These calculated values have been blurred a little, so none is exact

When the H_i-H_i complex in monoclinic HfO2 is calculated with approximate HSE06, the binding energy (positive if they attract) (H_i(-1) + H_i(+1) → H_i–H_i(0)) is 1.42 eV.

We ran approximate HSE06 on the B_Si-F_C complex in 4H-SiC and found that its binding energy (positive if they attract) (Fermi level at mid-gap) is 2.22 eV.